These calculated values have been blurred a little, so none is exact

Q: What does approximate HSE06 give for a single C atom replacing Si next to substitutional Ti on the Si site in beta-Si3N4 (P63/m)?
A: The transition level for 0/-1 relative to the VBM is 3.48 eV.

Q: What does approximate HSE06 give for a Sc atom occupying a Hf site in Hf0.5Zr0.5O2 in hafnia's polar orthorhombic form, with Hf and Zr in alternate (001) planes?
A: The transition level above valence band (0/-1) is 0.64 eV.

Q: What does approximate HSE06 give for a vacant oxygen site in theta-Al2O3?
A: The transition level above valence band (0/-1) is 6.52 eV.

Task: estimate the approximate HSE06 result for the 1NN complex of an interstitial F atom with Sn on the Ga sublattice in crystalline InGaZnO4, with Ga and Zn ordered in rows.
Answer: energy of the +1/0 transition above the valence band top 1.02 eV